Task: estimate the ML-DFT (r2SCAN) result for Ti3NbB4 (Pm).
Answer: heat of formation -0.89 eV per atom

Task: estimate the ML-r2SCAN+U result for orthorhombic BiTi2O5 (Pbam, #55).
Answer: compression modulus 149 GPa